Ba4P2O (space group I4/mmm) by ML-r²SCAN+rVV10 -> energy of cohesion 4.40 eV per atom
KLuGe₆S₈ (space group Fm3̄m, No. 225) by ML-DFT (r2SCAN) -> energy of cohesion 3.94 eV per atom
Ba₂ScLaTe₅ (space group Cmc2₁, No. 36) by ML-r²SCAN+rVV10 -> energy of cohesion 4.66 eV per atom
Sc₃MnB₇ (space group P4/mmm, No. 123) by ML-DFT (r2SCAN) -> energy of cohesion 6.10 eV per atom
GaOsSiZn (space group F4̄3m, No. 216) by ML-DFT (r2SCAN) -> energy of cohesion 4.33 eV per atom
ZnIn₂Sn₈ (space group P4/mmm, No. 123) by ML-DFT (r2SCAN) -> energy of cohesion 2.74 eV per atom
IrPtGa3 (space group R-3) by ML-DFT (r2SCAN) -> energy of cohesion 4.77 eV per atom
LaCa7Al5 (space group Imm2) by ML-DFT (r2SCAN) -> energy of cohesion 3.04 eV per atom